Surrogate-model predictions for possibly hypothetical materials (not simulated directly):

[an ML model of the study of adsorption in HSE06 (starting from r2SCAN's structures)] W₃Sc₃YLa₂N₁₂(101) (P2₁): adsorption energy E_ads of CO calculated with the HSE06 hybrid functional = -1.22 eV